Estimates, from a fitted model

Columns: ML-estimated band-gap energy [eV]; ML-estimated melting point T_m [kelvin]; ML-estimated thermal conductivity [W/(m K)]; ML-estimated coefficient of linear thermal expansion [10⁻⁶/K]
DyLiTe2 (space group P-421m, no. 113) | 1.6 1546 1.31 18
LiNb0.88Ta0.12O3 (space group R3c, no. 161) | 3.9 1481 3.55 14
Cu2CdGeTe2.48Se1.52 | 0.9 960 1.56 9
Sr2BaTe3 | 3.3 1860 2.79 15
Zn0.1Hg0.9Se | 0.51 1026 0.83 5.4
Ag2CdSn0.81Si0.19S4 | 2.0 1158 0.64 5.4
Cs2ZnAlPS2 | 2.8 1223 0.82 22
LiGeB6 | 2.3 1910 19.5 6.7
Tl2Ge0.95As0.05Te3 | 0.50 718 0.370 21
Hf0.2Ti0.8Se2 | 0.09 1394 2.64 16
Cs2VRbS4 | 2.4 1075 0.75 29
CuSc0.04In0.96S2 (space group I-42d, no. 122) | 1.5 1338 4.18 8
Al0.3Ga0.7P | 2.4 1747 29.7 4.8
Ga5AgS8 | 2.9 1325 1.92 8
SrMgSF (space group P4/nmm, no. 129) | 2.8 1510 8.6 18
Na4Gd2Si3Se2O9 | 4.2 1415 1.53 14